crystal; space group; system; theory; result
NaAl2SnP3; R3m, rhombohedral; V_{Sn} migration, ion charge: 3, path: the easiest; ML-r2SCAN on a learned potential's paths; migration barrier 1.25 eV
HgZn2O3; P3m1, trigonal; neutral vacancy on the Hg sublattice (V_{Hg}), mercury chemical potential at its upper limit; ML-r2SCAN; defect formation energy 2.37 eV
Hf; P63/mmc, hexagonal; dilute solid solution of manganese; ML-r2SCAN; heat of solution from its element 0.42 eV
LiTbO2; R3m, rhombohedral; -; ML-r2SCAN; shear modulus 43.4 GPa